Machine-learning estimates (not calculations).

According to ML-r2SCAN+rVV10, amorphous Si71Ba24Al5 oxynitride with 25% N (remark: a learned potential made the glass) has an elastic modulus (E) of 78 GPa.
According to ML-DFT-HSE06, Ca4MgHgTe2O12 (C2/m) has a predicted electronic band gap of 3.38 eV.